AlGd3(BO3)4 in P-1, (11-2) surface, from the bulk band edges by ML-r2SCAN → VBM depth below vacuum 7.10 eV
P₂O₅ in P2₁/m, (001) facet, from the bulk band edges by ML-r²SCAN+rVV10 → VBM depth below vacuum 9.98 eV
SnBaSb₂ in I-42d, (110) facet, from the bulk band edges by ML-r²SCAN+rVV10 → VBM depth below vacuum 3.62 eV
perovskite SmVO₃, (110) facet, from the bulk band edges by ML-r²SCAN+U (remark: 4f levels left out) → VBM depth below vacuum 3.94 eV
Pb₂ZrSiO₆ in R3m, (11-20) facet, from the bulk band edges by ML-HSE06 → VBM depth below vacuum 6.31 eV
GaVO₄ in I4₁/amd, (100) facet, from the bulk band edges by ML-HSE06 → VBM depth below vacuum 9.26 eV
KBe₂(BO₃)F₂ in R32, (10-14) facet, from the bulk band edges by ML-HSE06 → VBM depth below vacuum 8.69 eV
FrInO2 in P63/mmc, (11-20) surface, from the bulk band edges by ML-r2SCAN → VBM depth below vacuum 4.03 eV
Ag₂GeTe₃ in Cmc2₁, (100) facet, from the bulk band edges by ML-HSE06 → VBM depth below vacuum 5.11 eV
CuCoGa₄Se₈ in P-42m, (103) facet, from the bulk band edges by ML-HSE06 → VBM depth below vacuum 6.07 eV
Ba₆Y₂Al₄O₁₅ in C2, (001) facet, from the bulk band edges by ML-HSE06 → VBM depth below vacuum 5.15 eV
Ca₄NF₅ in P2/m, (100) facet, from the bulk band edges by ML-r2SCAN → VBM depth below vacuum 3.45 eV
Li₂VO₂F₃ in Pnma, (101) facet, from the bulk band edges by ML-HSE06 → VBM depth below vacuum 9.00 eV
Na₂Sn(OH)₆ in P2₁/c, (010) facet, from the bulk band edges by ML-HSE06 → VBM depth below vacuum 7.04 eV
SiTe₂ in Ibam, (010) facet, from the bulk band edges by ML-HSE06 → VBM depth below vacuum 5.38 eV
BaSc₄Si₅O₁₇ in P2₁/m, (20-1) facet, from the bulk band edges by ML-r2SCAN → VBM depth below vacuum 7.44 eV